Machine-learning estimates for known or invented materials (not first-principles results):

ML-r2SCAN meta-GGA predicts that RhZn2Cu5 in I4/mmm, tetragonal has a Drude plasma frequency of 5.5 eV.

ML-HSE06 hybrid DFT gives Ti6C4Sb in Cmcm, orthorhombic a predicted VBM–CBM gap of 0.0 eV.

ML-DFT (PBEsol) predicts that Sc5Ga2Bi2 in Cmce has a resistivity ρ at 300 K of 125 uOhm cm.

ML-r2SCAN meta-GGA gives Cu2PdSe4 in Imma, orthorhombic a Drude plasma frequency of 3.1 eV.

ML-r2SCAN meta-GGA gives Ce2Pt2Cd in P4/mbm, tetragonal a bulk modulus of 87 GPa.

ML-r2SCAN meta-GGA predicts that Rh2Pt9Ag in P4/mmm, tetragonal has a Drude plasma frequency of 5.4 eV.

ML-r2SCAN meta-GGA gives Ga/Si site exchange in Al3Ga2Co2Si2C in Amm2, orthorhombic (charge: 0) a formation energy of a close antisite pair of 0.0 eV.

ML-HSE06, on the structure from r2SCAN+U predicts that FePO4 in Cc has an ion-clamped dielectric constant from the HSE06 hybrid functional of 2.7.

ML-r2SCAN meta-GGA predicts that ordered Sr4Ga2Hf0.5Ti0.5TeO12 in R-3m, rhombohedral has an electronic part of the relative permittivity at the r²SCAN level of 4.2.

ML-r2SCAN meta-GGA gives Au5Zn4Ge in P4/mmm, tetragonal a heat of formation of -0.1 eV per atom.

ML-r2SCAN+rVV10 predicts that amorphous Sn50Ge28Ti22 oxide (remark: a learned potential made the glass) has a density ρ of 5.4 g/cc.

ML-r2SCAN meta-GGA predicts that the (100) surface of Ce4AsPO4 in P21 has a surface energy γ of 0.8 J m⁻².

ML-HSE06 on a learned potential's paths gives Ba vacancy migration in Ba5Ge8O21 in C2/c, monoclinic (ion charge: 2, path: the easiest) a migration barrier of 1.2 eV.

ML-r2SCAN meta-GGA predicts that melt-quenched amorphous B6Nb37Zr57 (remark: a learned potential made the glass) has a density ρ of 7.1 g/cc.

ML-r2SCAN+rVV10 with HSE06 band edges predicts that P63/mmc C(0001) on Pnma SrCaGe(100) (remark: this method failed a lab check) has an electron Schottky barrier of 0.9 eV.

ML-r2SCAN meta-GGA gives the Cu host with Ca solute at T = 800 K a grain-boundary segregation free energy ΔG_seg of -1.3 eV.

ML-r2SCAN+rVV10 with HSE06 band edges gives a cubic cadmium telluride (110)/monoclinic Y2MoO6(100) heterostructure a band offset VBM(CdTe) − VBM(Y2MoO6) of 1.9 eV.

ML-r2SCAN+rVV10 gives glassy Zn0.53Ge0.22Ga0.17P0.08O1.425 (remark: a learned potential made the glass) a tensile modulus of 83 GPa.

ML-r2SCAN meta-GGA predicts that ordered ZnGe0.5Si0.5N2 in P21, monoclinic (remark: without LO-TO splitting) has a highest optical phonon frequency at Γ of 867 cm⁻¹.

ML-r2SCAN with HSE06 band edges gives a film of Ti2Ga3 on gallium phosphide (001) (remark: this method failed a lab check) an electron Schottky barrier of 1.1 eV.

ML-r2SCAN on a learned potential's paths gives interstitial Ge (Ge_i) diffusion in FeGeS in Pmn21, orthorhombic (ion charge: 3, path: the easiest) a migration barrier of 0.5 eV.

ML-r2SCAN meta-GGA predicts that BaPuO4 in P21/c, monoclinic has a conduction-band effective mass of 6 m_0.

ML-DD-r2SCANH with spin-orbit coupling gives Ga2ZrO5 in Pbam, orthorhombic a predicted VBM–CBM gap of 5.8 eV.

ML-r2SCAN with HSE06 band edges gives a film of NbCrN on gallium nitride (0001) (remark: this method failed a lab check) an electron Schottky barrier of 0.7 eV.

ML-r2SCAN meta-GGA gives Lu3InS6 in P3m1 (temperature: 300) a r2SCAN-BTE orientationally averaged lattice thermal conductivity at 300 K in the isotopically pure limit of 5 W/m-K.

ML-RPBE gives the (10-10) surface plane of Nb2GeC (niobium germanium carbide) in P63/mmc, hexagonal a carbon adsorption energy calculated with the RPBE functional of 2.3 eV.

ML-HSE06 hybrid DFT gives KDy(CO3)2 in C2/c, monoclinic (remark: 4f levels left out) a predicted VBM–CBM gap of 6.4 eV.

ML-HSE06 hybrid DFT gives Na3Y3Mg4Te9S in P1 a predicted VBM–CBM gap of 2.1 eV.

ML-r2SCAN+rVV10 predicts that the (041) surface plane of BaSr2AlP3 in Cmce, orthorhombic has an ionization potential (IP) of 3.0 eV.

ML-r2SCAN+rVV10 with HSE06 band edges predicts that F-43m CdTe(110) on Fm-3m CsF(100) has a band offset VBM(CdTe) − VBM(CsF) of 2.8 eV.

ML-HSE06 hybrid DFT predicts that InGeO in C2/m has an ε_inf of 9.

an ML model of a learned potential gives glassy Ge26S57Sb17 a density ρ of 3.5 g/cc.